Approximate values: calculated results with some random noise added.

Within approximate r2SCAN meta-GGA, the binding energy between a solute atom and a vacancy (positive if favourable) for Ru-vacancy-assisted migration of Ru-site Ga in hcp ruthenium comes to 0.33 eV.
Q: What is the approximate r2SCAN meta-GGA binding energy between a solute atom and a vacancy (positive if favourable) for Ta migration by the vacancy mechanism in Ti (P63/mmc, hcp, on Ti's site, paired with a vacancy of Ti)? A: 0.07 eV.
System: Pt-vacancy-assisted migration of Pt-site Cr in fcc platinum (remark: In r2SCAN the guest polarises the host, so that the supercell has 14 Bohr magnetons at the lowest form, and 8 at the saddle); functional: approximate r2SCAN meta-GGA; binding energy between a solute atom and a vacancy (positive if favourable): about 0.04 eV.
With the approximate r2SCAN meta-GGA functional, the binding energy between a solute atom and a vacancy (positive if favourable) for Ag migration by the vacancy mechanism in Ir (Fm-3m, fcc, on Ir's site, paired with a vacancy of Ir) works out to 0.1 eV.
Estimated binding energy between a solute atom and a vacancy (positive if favourable) for Cu-vacancy-assisted migration of Cu-site Ga in fcc copper (approximate r2SCAN meta-GGA): about 0.23 eV.
The binding energy between a solute atom and a vacancy (positive if favourable) for Ag-vacancy-assisted migration of Ag-site Si in fcc silver, according to approximate r2SCAN meta-GGA, is 0.1 eV.
Within the approximate r2SCAN meta-GGA approximation, the binding energy between a solute atom and a vacancy (positive if favourable) for Ta-vacancy-assisted migration of Ta-site Mn in bcc tantalum takes the value about 0.22 eV.
